Note: every value here is a machine-learned estimate of the named method's result; none was calculated or measured. Some random noise has been added.

The ML-predicted HSE06 hybrid DFT data give the binding energy (positive if they attract) (between neutral defects) for a scandium–platinum defect pair (Sc(i)–Pt(i)) in Si-I as about 1.24 eV.
For the F(Si)-Se(Si) associate in zinc-blende SiGe (No. 216, ordered alloy phase), ML-predicted HSE06 hybrid DFT gives the binding energy (positive if they attract) (between neutral defects) as about 1.30 eV.
In the case of a substitutional Cr impurity adjacent to a substitutional Li impurity in α-Ge, the binding energy (positive if they attract) (between neutral defects) from ML-predicted HSE06 hybrid DFT is 1.3 eV.
Turning to a cluster of one Mg and two Te substituted next to a vacancy in diamond-cubic Ge, the ML-predicted HSE06 hybrid DFT cluster binding energy (isolated neutral vacancy and dopants minus the neutral cluster) amounts to 6.5 eV.
For reference, the ML-predicted HSE06 hybrid DFT E_bind (positive = bound) for neutral defects for B on the Ge site next to vanadium on the Si site in zincblende SiGe (F-43m, ordered alloy) is 1.6 eV.
